Neural-network predictions for possibly hypothetical materials (not calculations)

Task: estimate the ML-r²SCAN + SOC result for Li6O(PO4)Cl (F-43m).
Answer: r2SCAN gap with the coupling 6.2 eV

Task: estimate the ML-r2SCAN meta-GGA result for Ni3IrPdPt3Rh8 (P-3m1).
Answer: spin polarisation of current -7 %